Crystal  Theory  Remark  Result
a-Sc0.7Ga0.3O1.5 on top of 4H-SiC  ML-r²SCAN with hybrid band edges  a learned potential made the glass; this method failed a lab check  conduction band offset (Sc0.7Ga0.3O1.5 relative to 4H-SiC) 0.36 eV
a-Sc0.6Lu0.4O1.5 on top of single-layer MoTe2  ML-r²SCAN with hybrid band edges  a learned potential made the glass; this method failed a lab check  conduction band offset (Sc0.6Lu0.4O1.5 relative to MoTe2) 2.58 eV
amorphous Al0.8Si0.2O0.64N0.64 on 4H-SiC  ML-r²SCAN with hybrid band edges  a learned potential made the glass; this method failed a lab check  conduction band offset (Al0.8Si0.2O0.64N0.64 relative to 4H-SiC) 0.82 eV
amorphous Al0.9Sm0.1O0.91N0.39 on monolayer WSe2  ML-r²SCAN with hybrid band edges  a learned potential made the glass; this method failed a lab check; 4f levels left out  conduction band offset (Al0.9Sm0.1O0.91N0.39 relative to WSe2) 1.44 eV